Surrogate-model predictions

Q: What does ML-r2SCAN+rVV10 give for the TiN (100) [Fm-3m]/Y2BiO2 (103) [I4/mmm] interface?
A: The work of separation is 1.1 J/m².

Q: What does ML-r2SCAN+rVV10 give for Pnma Cr3C(001) on Fm-3m CaF2(111) (remark: this method failed a lab check: work of separation)?
A: The work of separation is 0.8 J/m².

Task: estimate the ML-r2SCAN+rVV10 result for the Ir (111) [Fm-3m]/Gd3GaO6 (110) [Cmc21] interface (remark: this method failed a lab check: work of separation).
Answer: work of separation 1.4 J/m²

Q: What does ML-r2SCAN+rVV10 give for the ZnGa2O4 (110) [Fd-3m]/BaMgF4 (010) [Cmc21] interface?
A: The work of separation is 0.8 J/m².

Task: estimate the ML-r2SCAN+rVV10 result for Pm-3m CsAu(110) on I-42m Cu2HgSiTe4(110).
Answer: work of separation 0.7 J/m²

Task: estimate the ML-r2SCAN+rVV10 result for P-3m1 TiSe2(0001) on P63/mmc InSe(0001) (remark: this method failed a lab check: work of separation).
Answer: work of separation 0.3 J/m²

Task: estimate the ML-r2SCAN+rVV10 result for the MoP (0001) [P-6m2]/Fe3Si (110) [Fm-3m] interface.
Answer: work of separation 5.1 J/m²

Q: What does ML-r2SCAN+rVV10 give for P63/m Si3N4(10-10) on Pnnm OsP2(010)?
A: The work of separation is 1.8 J/m².

Task: estimate the ML-r2SCAN+rVV10 result for the RuB2 (100) [Pmmn]/Nb5N6 (0001) [P63/mcm] interface.
Answer: work of separation 2.6 J/m²

Q: What does ML-r2SCAN+rVV10 give for the LaGaO3 (001) [Pnma]/Mg2Ge (110) [Fm-3m] interface?
A: The work of separation is 1.6 J/m².

Q: What does ML-r2SCAN+rVV10 give for the HfH2 (112) [I4/mmm]/Cu (111) [Fm-3m] interface?
A: The work of separation is 2.4 J/m².

Task: estimate the ML-r2SCAN+rVV10 result for I41/a BaWO4(101) on R-3m Al4C3(0001).
Answer: work of separation 0.6 J/m²

Q: What does ML-r2SCAN+rVV10 give for the CoSi2 (110) [Fm-3m]/Li3As (0001) [P63/mmc] interface (remark: this method failed a lab check: work of separation)?
A: The work of separation is 1 J/m².

Task: estimate the ML-r2SCAN+rVV10 result for the HgCdTe2 (100) [P-4m2] [zincblende (110)]/IrSb3 (110) [Im-3] interface.
Answer: work of separation 1 J/m²

Q: What does ML-r2SCAN+rVV10 give for the RuO2 (100) [P42/mnm]/PrOBr (001) [P4/nmm] interface (remark: this method failed a lab check: work of separation)?
A: The work of separation is 0.3 J/m².

Q: What does ML-r2SCAN+rVV10 give for Pm-3m Ti3AlN(100) on I4/mmm SnF4(001) (remark: this method failed a lab check: work of separation)?
A: The work of separation is 4.1 J/m².

Q: What does ML-r2SCAN+rVV10 give for the BiInO3 (100) [Pna21]/MoSe2 (0001) [P63/mmc] interface?
A: The work of separation is 0.4 J/m².

Task: estimate the ML-r2SCAN+rVV10 result for Fddd Ag2SO4(011) on Fm-3m Ba2MgWO6(110).
Answer: work of separation 0.9 J/m²

Q: What does ML-r2SCAN+rVV10 give for the LaSe (100) [Fm-3m]/CuBSe2 (101) [I-42d] interface (remark: this method failed a lab check: work of separation)?
A: The work of separation is 1.1 J/m².

Q: What does ML-r2SCAN+rVV10 give for the TiSi (001) (FeB type)–Ni (001) interface (remark: this method has passed no lab check, and failed one on pairs that react)?
A: The work of separation is 4.2 J/m².

Task: estimate the ML-r2SCAN+rVV10 result for Fddd TiSi2(010) on R-3m Bi2Te2Se(0001) (remark: this method failed a lab check: work of separation).
Answer: work of separation 0.7 J/m²

Q: What does ML-r2SCAN+rVV10 give for the DyH2 (111) [Fm-3m]/PtTe2 (0001) [P-3m1] interface?
A: The work of separation is 1.1 J/m².

Q: What does ML-r2SCAN+rVV10 give for the Na2O (110) (antifluorite type)–K (110) interface (remark: this method failed a lab check: a work of adhesion's change between two substrates)?
A: The work of separation is 0.5 J/m².

Task: estimate the ML-r2SCAN+rVV10 result for the MoB2 (10−14) (rhombohedral MoB2 type)–Fe (110) interface (remark: this method has passed no lab check, and failed one on pairs that react).
Answer: work of separation 4.5 J/m²

Q: What does ML-r2SCAN+rVV10 give for P4/mmm TiAl(101) on I4/mcm Ta5Si3(110)?
A: The work of separation is 3.9 J/m².

Q: What does ML-r2SCAN+rVV10 give for the GeO2 (101) (rutile structure)–Au (001) interface (remark: this method failed a lab check: a work of adhesion's change between two substrates)?
A: The work of separation is 0.9 J/m².

Q: What does ML-r2SCAN+rVV10 give for the Co (111) [Fm-3m]/ZnWO4 (110) [P2/c] interface (remark: this method failed a lab check: work of separation)?
A: The work of separation is 1.6 J/m².

Task: estimate the ML-r2SCAN+rVV10 result for Pnma TiB(001) on R-3m KLaS2(0001) (remark: this method failed a lab check: work of separation).
Answer: work of separation 0.4 J/m²

Task: estimate the ML-r2SCAN+rVV10 result for Pm-3n V3Ge(100) on Pm-3m Ti3AlC(100).
Answer: work of separation 3.5 J/m²

Q: What does ML-r2SCAN+rVV10 give for the PtO2 (100) [Pnnm]/AcCl3 (10-10) [P63/m] interface?
A: The work of separation is 1.2 J/m².

Task: estimate the ML-r2SCAN+rVV10 result for the PtSn2 (111) [Fm-3m]/Ba2NF (0001) [R-3m] interface (remark: this method failed a lab check: work of separation).
Answer: work of separation 0.6 J/m²

Task: estimate the ML-r2SCAN+rVV10 result for the RbHoO2 (0001) [R-3m]/InSe (0001) [P-6m2] interface.
Answer: work of separation 0.3 J/m²